{"compound": "Pd", "space_group": "Fm-3m", "system": "dilute Mo dopant", "method": "ML-r2SCAN", "ΔH_sol (elemental solute reference) [eV]": -0.7}
{"compound": "LiMg3GaSe5", "space_group": "P1", "system": "Mg_Li", "method": "ML-HSE06", "remark": "further charges may be stable", "(+1/0) charge transition level above the VBM [eV]": 3.2}